Estimates, from a fitted model

Columns: ML-estimated lattice thermal conductivity [W/(m K)]; ML-estimated average atomic volume [Å³ per atom]
AlHoSb is 3.70 23.9
CuIn₀.₆₉Al₀.₃₁Te₂ is 3.73 28.7
Ba₀.₁Pb₀.₉O is 1.54 20.0
MgPPd is 2.53 15.84
BaGa2Si2 is 4.90 22.6
Ag₂GeO₂Se is 0.460 17.58
Ho5(SiP)2 is 3.66 22.7
LuZnP is 5.7 18.88